hexagonal K5CaTaAs4 (potassium calcium tantalum arsenide) [P63]; ML-r2SCAN+rVV10; hole effective mass m_h*: 4 m0